Rough figures, taken from calculations and perturbed at random.

The approximate HSE06 data give the metastable transition level above valence band (0/-1) for substitutional O on the N site in zinc-blende boron nitride as about 5.65 eV.
For Mg on Zr's site next to N on O's site in monoclinic ZrO2 (P21/c), the metastable transition level above valence band (+4/+3) at the approximate HSE06 level of theory is 0.3 eV.
In approximate r2SCAN, the metastable transition level above valence band (-1/-2) associated with a vacancy of Si next to a vacancy of Si in 3C-SiC (F-43m) (remark: v_Si–v_Si(-2) can rearrange into a lower defect) is about 1.4 eV.
The approximate r2SCAN metastable transition level above valence band (0/-1) for substitutional N on the O site next to a vacant O site in monoclinic IGZO (P2/m, No. 10, modeled as an ordered alloy) is 2.0 eV.
Using approximate HSE06, we find that the metastable transition level above valence band (+3/+2) for substitutional Ca on the Ga site next to substitutional P on the N site in wurtzite gallium(III) nitride (P6₃mc, No. 186) (remark: Ca_Ga–P_N can rearrange into a lower defect) is about 0.94 eV.
For substitutional Si on the Hf site next to substitutional Si on the Hf site in monoclinic hafnia (P2₁/c, No. 14) (remark: some electrons of Si_Hf–Si_Hf(-4) may be the host's own; Si_Hf–Si_Hf(-4) may not be converged), the approximate r2SCAN metastable transition level above valence band (-3/-4) is 5.34 eV.
Modelling a vacant O site in α-stannous oxide with approximate r2SCAN, one finds that the metastable transition level above valence band (+2/+1) is 0.47 eV.
Evaluating the metastable transition level above valence band (-1/-2) for substitutional Al on the Y site next to substitutional Ge on the Y site in cubic yttria (Ia3̄, No. 206) with approximate HSE06 gives about 5.35 eV.
The approximate r2SCAN value of the metastable transition level above valence band (-1/-2) for substitutional Cl on the O site next to substitutional Ga on the Zr site in monoclinic zirconium dioxide (P2₁/c, No. 14) is 4.6 eV.
Within the approximate HSE06 approximation, the metastable transition level above valence band (+8/+7) for substitutional C on the O site next to substitutional C on the O site in monoclinic zirconium dioxide (P2₁/c, No. 14) (remark: C_O–C_O(+8) has rearranged away from the named sites; C_O–C_O(+8) may not be converged; a level of C_O–C_O may be missing) takes the value 2.31 eV.
